Estimated by a model fitted to DFT

* 2H-MoS2 in P63/mmc, O on S's site next to interstitial S: ML-hybrid DFT (HSE06) (remark: shallow levels aren't counted) charge-state transition level (2+/+) under the CBM 1.24 eV
* C-type Sc2O3, Br-on-O substitution neighboring a Zr-on-Sc substitution (Br(O)–Zr(Sc)): ML-hybrid DFT (HSE06) (remark: shallow levels aren't counted) charge-state transition level (0/-) under the CBM 0.38 eV